Values estimated by a neural network for materials that may not exist:

formula	space group	system	functional	remark	result
Ge1 O3 Zn1	R-3c	I_i, in the growth that favours it most	ML-r2SCAN with HSE06 band edges	further charges may be stable	formation energy with Fermi level in mid gap 8.43 eV
Ga2 O3	C2/m	Bi_i	an ML model of the study of a defect (r2SCAN, against HSE06's band edges, with one trapped carrier's self-interaction removed)	further charges may be stable	defect's formation energy in mid-gap, under the growth that favours it 3.83 eV
O2 Si1	P4_12_12	H_i	an ML model of the study of a defect (r2SCAN, against HSE06's band edges, with one trapped carrier's self-interaction removed)	further charges may be stable	defect's formation energy in mid-gap, under the growth that favours it 1.89 eV
Be2 Se1 Te1	I-42d	Sb_Te	an ML model of the study of a defect (r2SCAN+rVV10, against HSE06's band edges, with one trapped carrier's self-interaction removed)	further charges may be stable	defect's formation energy in mid-gap, under the growth that favours it 0.67 eV
K1 P3 Si2	C2/c	B_Si	an ML model of the study of a defect (r2SCAN, against HSE06's band edges)	further charges may be stable	defect's formation energy in mid-gap, under the growth that favours it 1.28 eV
Ba1 O3 Si1	Pm-3m	Ba_Si, in the growth that favours it most	ML-r2SCAN with HSE06 band edges	further charges may be stable	formation energy with Fermi level in mid gap 5.12 eV
Sb1 Zn1	Pbca	C_Sb, in the growth that favours it most	ML-r2SCAN with HSE06 band edges	further charges may be stable	formation energy with Fermi level in mid gap 2.90 eV
Al4 S7 Sr1	Pmn2_1	Sr_i, in the growth that favours it most	ML-r2SCAN with HSE06 band edges	further charges may be stable	formation energy with Fermi level in mid gap 2.29 eV